Machine-learning estimates, not calculations

We ran estimated DFT-HSE06 on Y on Al's site next to Zn on Al's site in wurtzite AlN (P63mc) (remark: shallow levels aren't counted) and found that its (+/0) thermodynamic transition level above the valence band edge is 0.19 eV. When an Al dopant on a Ga site complexed with a Ge dopant on an In site in IGZO (P2/m, No. 10) (ordered alloy structure) is calculated with ML-DFT-HSE06, the pairing energy (energy cost of separating the pair) for (Al(Ga)-Ge(In))⁺ from Al(Ga)⁰ + Ge(In)⁺ is -0.02 eV. We ran ML-estimated DFT-HSE06 on a Mg dopant on a Hf site complexed with a Se dopant on an O site in hafnium oxide (Pca2₁, No. 29) (remark: shallow levels aren't counted) and found that its (2+/0) thermodynamic transition level above the valence band edge is 1.9 eV. We ran ML-predicted DFT-HSE06 on a Ga dopant on a Mg site complexed with a P dopant on a Mg site in rock salt magnesium oxide and found that its pairing energy (energy cost of separating the pair) for neutral pair from neutral constituents is 1.68 eV.